Estimates, from a fitted model

Columns: ML-estimated band-gap energy [eV]; ML-estimated bulk modulus K [GPa]; ML-estimated heat conductivity [W/(cm K)]
P4/nmm MgSrSbF = 1.58 48 0.0259
Fe₂ScYbO₆ = 1.91 170 0.0471
Li5GaTe4 = 2.07 26 0.0193
TlSm₀.₈Er₀.₂S₂ = 1.99 46 0.0095
Lu2V2O6.9Se0.1 = 1.33 200 0.0199
Mo₃K₂Se₃O₁₆ = 3.10 34 0.0162
Cu₂ZnSn₀.₀₂Ge₀.₉₈S₄ = 2.10 80 0.0350
Pm3̄n MnIr₀.₁₂Pt₂.₈₈O₄ = 0.85 230 0.106
AlBi₂S₂F₀.₀₈Br₀.₉₂Cl₄ = 1.98 26 0.0063
AgTaSi₃O₉ = 4.69 100 0.0176
F4̄3m GaAs₀.₉₉₄S₀.₀₀₆ = 1.41 74 0.289
Rb₂Cd₀.₉₂Zn₀.₀₈SiS₄ = 3.43 24 0.0076
Pt₀.₉₇Se₀.₁₅S₁.₈₅ = 0.88 50 0.298
Br₆Pb₄S = 2.76 23 0.00378
Sm₄SrNa₂P₂O₁₃ = 5.82 120 0.0143
CdLiAs = 0.60 52 0.0437
Co₂Ca₂Se₂O₃ = 1.10 72 0.0293
InTa₂K₃S₁₁ = 2.24 21 0.0092
BaCr2SO8 = 1.97 55 0.0217
SnSb₂O₃F₂ = 3.15 33 0.0189
Ga₂Sr₃P₄ = 1.61 53 0.0223
C₄H₂GaSe₃ = 2.55 11 0.0295
Na₂.₅Si₀.₅N = 1.21 35 0.0414
LaCd2PN4 = 2.34 140 0.0419